Output of a DFT surrogate for known or invented materials (not simulated directly)

ML-DFT-r2SCAN gives Cu2BN2F [Pnma] (at 300 K) an isotopically pure κph of 3.9 W m⁻¹ K⁻¹.

ML-DFT-r2SCAN gives TaNbIr2Sn2 [Pm, monoclinic] (temperature: 300) an average lattice thermal conductivity κL at room temperature without isotope scattering (Boltzmann transport equation, r2SCAN) of 15.7 W m⁻¹ K⁻¹.

ML-r2SCAN+rVV10 gives Zn2SnTe4 [Pmn21] an average lattice thermal conductivity κL at room temperature without isotope scattering (Boltzmann transport equation, r2SCAN) of 3.9 W m⁻¹ K⁻¹.

ML-DFT-r2SCAN predicts that LiAlSn2(BO3)4 [R-3, rhombohedral] (evaluated at temperature T = 300 K) has an isotopically pure κph of 7.8 W m⁻¹ K⁻¹.

ML-DFT-r2SCAN predicts that CsAgZnSe3 [P4cc, tetragonal] (temperature: 300) has an average lattice thermal conductivity κL at room temperature without isotope scattering (Boltzmann transport equation, r2SCAN) of 0.50 W m⁻¹ K⁻¹.

ML-r2SCAN+rVV10 gives Li8InGa7Te8Se8 [P-1, triclinic] an average lattice thermal conductivity κL at room temperature without isotope scattering (Boltzmann transport equation, r2SCAN) of 2.51 W m⁻¹ K⁻¹.

ML-r2SCAN+rVV10 gives Be4In3AlB4S16 [P-4, tetragonal] (temperature: 300) an average lattice thermal conductivity κL at room temperature without isotope scattering (Boltzmann transport equation, r2SCAN) of 9.1 W m⁻¹ K⁻¹.

ML-DFT-r2SCAN predicts that BaSr2TiO5 [Immm, orthorhombic] (evaluated at temperature T = 300 K) has an isotopically pure κph of 3.16 W m⁻¹ K⁻¹.

ML-DFT-r2SCAN gives Sr3Y2SnSO11 [Pm] an average lattice thermal conductivity κL at room temperature without isotope scattering (Boltzmann transport equation, r2SCAN) of 2.55 W m⁻¹ K⁻¹.

ML-DFT-r2SCAN predicts that Hf7SnO15 [P2_1, monoclinic] (temperature: 300) has an average lattice thermal conductivity κL at room temperature without isotope scattering (Boltzmann transport equation, r2SCAN) of 2.96 W m⁻¹ K⁻¹.

ML-DFT-r2SCAN predicts that Ca2ZrTiGe2O10 [P-1, triclinic] has an average lattice thermal conductivity κL at room temperature without isotope scattering (Boltzmann transport equation, r2SCAN) of 3.18 W m⁻¹ K⁻¹.

ML-DFT-r2SCAN gives Ag2NbV2S6 [P-1, triclinic] an average lattice thermal conductivity κL at room temperature without isotope scattering (Boltzmann transport equation, r2SCAN) of 1.34 W m⁻¹ K⁻¹.

ML-DFT-r2SCAN predicts that NdLuF2(F2) [Pm, monoclinic] (temperature: 300) has an average lattice thermal conductivity κL at room temperature without isotope scattering (Boltzmann transport equation, r2SCAN) of 3.3 W m⁻¹ K⁻¹.

ML-r2SCAN+rVV10 gives KSnH [P2_1/m, monoclinic] (temperature: 300) an average lattice thermal conductivity κL at room temperature without isotope scattering (Boltzmann transport equation, r2SCAN) of 2.22 W m⁻¹ K⁻¹.

ML-r2SCAN+rVV10 predicts that YAgP2O6 [R-3, rhombohedral] (temperature: 300) has an average lattice thermal conductivity κL at room temperature without isotope scattering (Boltzmann transport equation, r2SCAN) of 1.56 W m⁻¹ K⁻¹.

ML-DFT-r2SCAN gives Pb15OsTe24 [P1, triclinic] (temperature: 300) an average lattice thermal conductivity κL at room temperature without isotope scattering (Boltzmann transport equation, r2SCAN) of 0.35 W m⁻¹ K⁻¹.

ML-DFT-r2SCAN gives bismuth oxysulfide [P-3m1, trigonal] (evaluated at temperature T = 300 K) an isotopically pure κph of 2.52 W m⁻¹ K⁻¹.

ML-r2SCAN+rVV10 gives BaCaMgPAs [Cmc21] (at 300 K) an isotopically pure κph of 2.88 W m⁻¹ K⁻¹.

ML-r2SCAN+rVV10 gives Lu8Hf3Se18 [C2, monoclinic] (temperature: 300) an average lattice thermal conductivity κL at room temperature without isotope scattering (Boltzmann transport equation, r2SCAN) of 2.58 W m⁻¹ K⁻¹.

ML-DFT-r2SCAN predicts that SrCaF4 [C2, monoclinic] (evaluated at temperature T = 300 K) has an isotopically pure κph of 3.4 W m⁻¹ K⁻¹.

ML-DFT-r2SCAN predicts that Cs3LaSb2O6 [P-3m1, trigonal] (evaluated at temperature T = 300 K) has an isotopically pure κph of 1.80 W m⁻¹ K⁻¹.

ML-DFT-r2SCAN gives BeSi3GeN6 [C222] (temperature: 300) an average lattice thermal conductivity κL at room temperature without isotope scattering (Boltzmann transport equation, r2SCAN) of 107 W m⁻¹ K⁻¹.

ML-r2SCAN+U predicts that CaMn3O7 [R-3, rhombohedral] (evaluated at temperature T = 300 K) has an isotopically pure κph of 18.6 W m⁻¹ K⁻¹.

ML-DFT-r2SCAN gives Al3PS3 [Pmn21] an average lattice thermal conductivity κL at room temperature without isotope scattering (Boltzmann transport equation, r2SCAN) of 18.8 W m⁻¹ K⁻¹.

ML-DFT-r2SCAN gives ZrGe7F32 [I-43m, cubic] (evaluated at temperature T = 300 K) an isotopically pure κph of 0.81 W m⁻¹ K⁻¹.

ML-DFT-r2SCAN predicts that La3TaO7 [Pnma, orthorhombic] has an average lattice thermal conductivity κL at room temperature without isotope scattering (Boltzmann transport equation, r2SCAN) of 2.05 W m⁻¹ K⁻¹.

ML-DFT-r2SCAN predicts that MgNb2O6 [C2/m] (temperature: 300) has an average lattice thermal conductivity κL at room temperature without isotope scattering (Boltzmann transport equation, r2SCAN) of 6.4 W m⁻¹ K⁻¹.

ML-r2SCAN+rVV10 gives MgZn2S3 [Cc, monoclinic] an average lattice thermal conductivity κL at room temperature without isotope scattering (Boltzmann transport equation, r2SCAN) of 15.4 W m⁻¹ K⁻¹.

ML-DFT-r2SCAN gives AlSi3N [Cc] (at 300 K) an isotopically pure κph of 45 W m⁻¹ K⁻¹.

ML-r2SCAN+rVV10 predicts that Na4Ca2TiP4 [Cc, monoclinic] has an average lattice thermal conductivity κL at room temperature without isotope scattering (Boltzmann transport equation, r2SCAN) of 1.62 W m⁻¹ K⁻¹.

ML-r2SCAN+U gives NiInMnO6 [P42nm] (at 300 K) an isotopically pure κph of 10.3 W m⁻¹ K⁻¹.

ML-DFT-r2SCAN predicts that Sr4Li3Mg2I3O18 [Fm-3m, cubic] (evaluated at temperature T = 300 K) has an isotopically pure κph of 2.93 W m⁻¹ K⁻¹.